Approximate values from a learned model for materials that may not exist.

ML-r2SCAN+SOC gives Y$_2$BeAlLaO$_7$ (P2$_1$) a valence spin splitting of 1.58 meV.
ML-r2SCAN+SOC predicts that K$_2$CuAs (Cmcm) has a valence spin splitting of 0.00 meV.